Neural-network predictions for real and hypothetical materials (not simulated directly)

We ran ML-r²SCAN on SrAg6O8 (No. 225) and found that its absorption of a small sphere in water (700 to 1350 nm) is 16 μm²/μm³.
When Sc7Zn2Co4Pd2Au2 (No. 139) is calculated with ML-r²SCAN, the absorption of a small sphere in water (700 to 1350 nm) is 6.0 μm²/μm³.
We ran ML-r²SCAN on SrPt2In4 (No. 139) and found that its absorption of a small sphere in water (700 to 1350 nm) is 5.9 μm²/μm³.
We ran ML-r²SCAN on LaPt2InSi (No. 129) and found that its absorption of a small sphere in water (700 to 1350 nm) is 7.2 μm²/μm³.